Machine-learning estimates, not calculations

[ML-HSE06] HfZrO4 (space group Pc), complex of substitutional Fe on the Zr sublattice and W on the Hf site, an ordered alloy: binding energy for E_F pinned at the host's own trapped hole's level = -0.22 eV
[surrogate HSE06] monoclinic Ga2O3, S on O's site next to Te on O's site: fixed-charge binding energy (q = +4) = 0.01 eV
[ML-estimated HSE06] anatase TiO2, F interstitial directly beside one In atom in place of a host Ti atom: energy gain upon In_Ti(0) + F_i(0) → In_Ti–F_i(0) = 0.63 eV
[ML-DFT-HSE06] AlN, complex of a sodium dopant on an aluminum site and a vanadium interstitial (remark: shallow levels aren't counted): transition level above valence band (+1/0) = 2.15 eV
[ML-HSE06] wurtzite ZnO, Cd replacing a Zn atom next to Se at an O site: complex binding energy, Cd_Zn(+1) + Se_O(+1) → Cd_Zn–Se_O(+2) = 0.2 eV
[estimated HSE06] 4H-SiC (space group P63mc), missing Si atom paired with a Li_i interstitial (remark: shallow levels aren't counted): 0/-1 thermodynamic level (from VBM) = 1.5 eV
[ML-estimated r2SCAN] YF3 (space group Pnma), +2 state of the Hf interstitial, orthorhombic: migration barrier = 1.59 eV
[ML-predicted HSE06] monoclinic HfO2, interstitial Cu next to interstitial Fe: binding energy for Cu_i(+1) + Fe_i(+1) → Cu_i–Fe_i(+2) = 0.11 eV
[ML-HSE06] θ-Al2O3, Ge_Al-V_Al complex (remark: shallow levels aren't counted): -1/-2 level, VBM-referenced = 1.92 eV
[surrogate r2SCAN] GeO2 (space group P3121), O-site I with an adjacent O vacancy in charge state +3, α-quartz: rate-limiting migration barrier = 2.91 eV
[estimated HSE06] Ge-I, F_Ge-Cu_i pair (remark: shallow levels aren't counted): (0/-1) level measured from the valence band maximum = 0.7 eV
[ML-predicted HSE06] zinc-blende GaAs (space group F-43m), Re_Ga-Te_As complex: charge-conserving binding energy for Re_Ga(0) + Te_As(+1) → Re_Ga–Te_As(+1) = 0.3 eV
[ML-estimated HSE06] BN (space group F-43m), Zn-on-B substitution and Ge at a site normally held by B side by side: Fermi-level-dependent binding energy at the conduction band's bottom = 0.12 eV
[ML-predicted HSE06] low quartz (SiO2), Cu_i defect immediately neighbouring one N atom in an interstitial position (remark: shallow levels aren't counted): ε(+1/0) referenced to the valence band edge = 3.03 eV
[ML-predicted HSE06] monoclinic ZrO2, C substituting for O paired with a S atom occupying an O site: defect-pair binding energy for C_O(+6) + S_O(0) → C_O–S_O(+6) = 1.37 eV
[surrogate HSE06] β-Si3N4, substitutional Mg on the Si site adjacent to an interstitial Mn atom: pair binding energy for a Fermi level at the valence band's top = 2.48 eV
[ML-HSE06] 2H-WSe2, C_i interstitial next to a F_i interstitial (remark: shallow levels aren't counted): (0/-1) level measured from the valence band maximum = 1.35 eV
[ML-estimated HSE06] zinc-blende InP (space group F-43m), complex of B in place of one In atom and a Ni atom occupying an In site: pair binding energy (B_In(0) + Ni_In(0) → B_In–Ni_In(0)) = 0.03 eV
[surrogate HSE06] alpha-GaN, substitutional As on the N site immediately neighbouring an interstitial Cu atom: energy lowering upon pairing, As_N(0) + Cu_i(-1) → As_N–Cu_i(-1) = 0.54 eV
[surrogate HSE06] C-type Y2O3, F in place of one O atom beside substitutional As on the O sublattice: binding energy (positive if they attract) (Fermi level at mid-gap) = 0.67 eV
[ML-estimated r2SCAN] bulk 2H-WS2, Mo(i)^+2: migration barrier = 1.38 eV
[ML-estimated HSE06] zinc-blende ZnSe, nearest-neighbor pair of a Mn atom at an interstitial site and substitutional Cl on the Se sublattice: energy gain upon Cl_Se(+1) + Mn_i(-1) → Cl_Se–Mn_i(0) = 0.74 eV
[ML-HSE06] fluorite CaF2, Ge in interstitial configuration in the 0 charge state: activation energy for migration = 0.84 eV
[ML-estimated HSE06] diamond cubic Si (space group Fd-3m), single C interstitial in the first coordination shell of Si at an interstitial site (remark: shallow levels aren't counted): transition level above valence band (+1/0) = 0.57 eV